Estimated by a model fitted to DFT

ML-estimated r²SCAN+rVV10 run on SrMg2Bi2(0001) on Ca5P3O12F(0001) finished: ideal work of separation (W_sep) = 0.98 J/m2
ML-estimated r²SCAN+rVV10 run on t-ZrO2(001) on ScAlN2(010) [wurtzite (10-10)] finished: ideal work of separation (W_sep) = 2.09 J/m2
ML-estimated r²SCAN+rVV10 run on YGe(010) on Ti2N(111) finished: ideal work of separation (W_sep) = 2.94 J/m2
ML-estimated r²SCAN+rVV10 run on Pm-3m ZrRh3(110) on Fm-3m PrN(100) (remark: this method failed a lab check: work of separation) finished: ideal work of separation (W_sep) = 2.68 J/m2